Machine-learning estimates, not calculations

Task: estimate the ML-estimated HSE06 result for the 1NN complex of interstitial C with substitutional As on the Zr site in monoclinic ZrO2.
Answer: fixed-charge binding energy for As_Zr(+1) + C_i(+4) → As_Zr–C_i(+5) 0.19 eV

Task: estimate the estimated HSE06 result for the nearest-neighbour configuration of the Na_Hf substitutional defect and O at an interstitial site in monoclinic HfO2 (P21/c).
Answer: binding energy with pair and constituents neutral 1.84 eV

Q: What does ML-predicted HSE06 give for a complex of Ag substituting for Si and Ga in place of one Si atom in silicon?
A: The binding energy with pair and constituents neutral is 1.33 eV.

Q: What does ML-estimated HSE06 give for substitutional bismuth on the silicon sublattice next to sulfur substituting for carbon in 4H-SiC?
A: The binding energy (positive if they attract) (Fermi level at the valence band's top) is -1.18 eV.